# Learned estimates of DFT results for materials that may not exist (not first-principles results)

[ML-r2SCAN+rVV10] cubic ScPt₃(111) covered by delafossite PtCoO₂(0001) (remark: this method failed a lab check): work of separation per unit area = 5.64 J/m^2
[ML-r2SCAN+rVV10] rhombohedral CaCN₂(112̄0) covered by cubic Mg₂Sn(110) (remark: this method failed a lab check): work of separation per unit area = 0.76 J/m^2
[ML-r2SCAN+rVV10] P63/mcm Sc5Ge3(10-10) on F-43m CuI(110) (remark: this method failed a lab check): work of separation per unit area = 1.69 J/m^2
[ML-r2SCAN+rVV10] cubic Xe(100) covered by orthorhombic SrCaGe(101) (remark: this method failed a lab check): work of separation per unit area = 0.16 J/m^2
[ML-r2SCAN+rVV10] cubic PbS(100) covered by orthorhombic Ag₂GeO₃(011) (remark: this method failed a lab check): work of separation per unit area = 1.16 J/m^2
[ML-r2SCAN+rVV10] cubic NaCl(110) covered by hexagonal Hf₃Al₃C₅(0001), lattice match 3 (remark: this method failed a lab check): work of separation per unit area = 0.65 J/m^2
[ML-r2SCAN+rVV10] Fm-3m Au(111) on P-3m1 ZrTe2(0001) (remark: this method failed a lab check): work of separation per unit area = 0.78 J/m^2
[ML-r2SCAN+rVV10] scheelite-type SrZnF₄(101) covered by bcc Ta(110) (remark: this method failed a lab check): work of separation per unit area = 1.69 J/m^2
[ML-r2SCAN+rVV10] trigonal HfTe₂(0001) covered by monoclinic LaNbO₄(010) (remark: this method failed a lab check): work of separation per unit area = 0.36 J/m^2
[ML-r2SCAN+rVV10] rock-salt MgO(100) covered by monoclinic ZnV₂O₆(101̄) (remark: this method failed a lab check): work of separation per unit area = 0.80 J/m^2
[ML-r2SCAN+rVV10] tetragonal La₂Pd₂O₅(111) covered by cubic KCl(110) (remark: this method failed a lab check): work of separation per unit area = 0.65 J/m^2
[ML-r2SCAN+rVV10] fcc Cu(100) covered by hexagonal Pd₂Si(0001), lattice match 4 (remark: this method failed a lab check): work of separation per unit area = 3.09 J/m^2
[ML-r2SCAN+rVV10] spinel ZnCr₂O₄(100) covered by orthorhombic P₂O₅(100) (remark: this method failed a lab check): work of separation per unit area = 1.30 J/m^2
[ML-r2SCAN+rVV10] MAX-phase Zr₂InN(0001) covered by tetragonal Ta₂Si(112) (remark: this method failed a lab check): work of separation per unit area = 4.13 J/m^2
[ML-r2SCAN+rVV10] cubic SrO(100) covered by rhombohedral NaLuS₂(101̄1) (remark: this method failed a lab check): work of separation per unit area = 0.50 J/m^2
[ML-r2SCAN+rVV10] hexagonal C(0001) covered by bcc Mo(110) (remark: this method failed a lab check): work of separation per unit area = 1.10 J/m^2
[ML-r2SCAN+rVV10] Pm-3m LaSn3(100) on P63/mmc Ta4AlC3(0001) (remark: this method failed a lab check): work of separation per unit area = 3.10 J/m^2
[ML-r2SCAN+rVV10] trigonal Ge₂As₂Te₅(0001) covered by cubic CoSi₂(111) (remark: this method failed a lab check): work of separation per unit area = 0.63 J/m^2
[ML-r2SCAN+rVV10] P63/mmc Mo2GaC(0001) on R-3m KLaTe2(10-14) (remark: this method failed a lab check): work of separation per unit area = 1.75 J/m^2
[ML-r2SCAN+rVV10] trigonal SrMg₂Bi₂(0001) covered by hexagonal VB₂(101̄1) (remark: this method failed a lab check): work of separation per unit area = 1.20 J/m^2
[ML-r2SCAN+rVV10] rhombohedral ZnSnF₆(011̄2) covered by bcc Ta(110) (remark: this method failed a lab check): work of separation per unit area = 2.75 J/m^2
[ML-r2SCAN+rVV10] cubic CoSi(110) covered by orthorhombic MoO₃(100) (remark: this method failed a lab check): work of separation per unit area = 1.08 J/m^2
[ML-r2SCAN+rVV10] R32 Ga7Te10(01-12) on P3121 Te(10-10) (remark: this method failed a lab check): work of separation per unit area = 0.37 J/m^2
[ML-r2SCAN+rVV10] SiC(111)A (F4̄3m) covered by hexagonal Hf₅Ge₃(101̄0), lattice match 2 (remark: this method failed a lab check): work of separation per unit area = 4.78 J/m^2